Estimates for ideal, clean interfaces

Compound  Theory  Remark  Result
cubic AgBr (100) on cubic RuSe2 (100)  surrogate r²SCAN+rVV10  -  work of separation (WoS) 1.01 J/m^2
hexagonal ScB2 (10-11) on trigonal Ti3O (0001)  surrogate r²SCAN+rVV10  -  work of separation (WoS) 3.7 J/m^2
body-centered cubic Ta (110) on cubic BaS (100)  surrogate r²SCAN+rVV10  this method failed a lab check: work of separation  work of separation (WoS) 1.3 J/m^2
cubic ZnSe (111)A on hexagonal PrBr3 (10-10)  surrogate r²SCAN+rVV10  -  work of separation (WoS) 0.28 J/m^2
hexagonal Hf5Si3 (0001) on rhombohedral Pt2Te3 (0001)  surrogate r²SCAN+rVV10  -  work of separation (WoS) 2.13 J/m^2
tetragonal TiAl3 (001) on fluorite-type PtIn2 (110)  surrogate r²SCAN+rVV10  -  work of separation (WoS) 2.55 J/m^2
orthorhombic TiGe2 (010) on monoclinic As2Se3 (010)  surrogate r²SCAN+rVV10  this method failed a lab check: work of separation  work of separation (WoS) 0.53 J/m^2
cubic Laves phase YRh2 (110) on hexagonal CrSb (0001)  surrogate r²SCAN+rVV10  -  work of separation (WoS) 3.24 J/m^2
orthorhombic Fe3Al2Si4 (021) on cubic Si (110)  surrogate r²SCAN+rVV10  this method failed a lab check: work of separation  work of separation (WoS) 2.65 J/m^2
tetragonal CrO2 (110) on cubic Ti2C (100)  surrogate r²SCAN+rVV10  -  work of separation (WoS) 6.51 J/m^2
cubic TaIr3 (111) on body-centered cubic Na (110)  surrogate r²SCAN+rVV10  -  work of separation (WoS) 1.71 J/m^2
Pm-3m BaMoO3(111) on P42/mnm TaO2(100)  surrogate r²SCAN+rVV10  -  work of separation (WoS) 2.31 J/m^2
orthorhombic Pt2Ge3 (201) on orthorhombic ScAlN2 (010) [wurtzite (10-10)]  surrogate r²SCAN+rVV10  this method failed a lab check: work of separation  work of separation (WoS) 2.39 J/m^2
Fm-3m TbTe(100) on P-3m1 TiS2(0001)  surrogate r²SCAN+rVV10  this method failed a lab check: work of separation  work of separation (WoS) 1.18 J/m^2
I4/mmm Ba4Sb2O(001) on Fm-3m TbN(100)  surrogate r²SCAN+rVV10  -  work of separation (WoS) 0.5 J/m^2
cubic LaRu2 (111) on face-centered cubic Pd (110)  surrogate r²SCAN+rVV10  -  work of separation (WoS) 3.98 J/m^2
Cmcm Nb2B3(010) on Pm-3m MgAu(110)  surrogate r²SCAN+rVV10  -  work of separation (WoS) 2.85 J/m^2
Fd-3m YRh2(111) on R-3m RbTmS2(0001)  surrogate r²SCAN+rVV10  this method failed a lab check: work of separation  work of separation (WoS) 0.42 J/m^2
cubic PbTe (110) on cubic Cu3TaSe4 (110)  surrogate r²SCAN+rVV10  -  work of separation (WoS) 0.66 J/m^2
orthorhombic Ir2Si (100) on tetragonal TiAl3 (001)  surrogate r²SCAN+rVV10  -  work of separation (WoS) 5.51 J/m^2
hexagonal MnAs (10-10) on cubic YZn (100)  surrogate r²SCAN+rVV10  -  work of separation (WoS) 2.53 J/m^2
polar orthorhombic hafnia-structured ZrO2 (100) covered by La (111)  surrogate r²SCAN+rVV10  this method failed a lab check: a work of adhesion's change between two substrates  interfacial cleavage energy 1.8 J/m^2
orthorhombic PrScO3 (001) on tetragonal LaCuOSe (102)  surrogate r²SCAN+rVV10  -  work of separation (WoS) 1.2 J/m^2
orthorhombic Y3TaO7 (110) on rhombohedral Bi2GeTe4 (0001)  surrogate r²SCAN+rVV10  -  work of separation (WoS) 0.36 J/m^2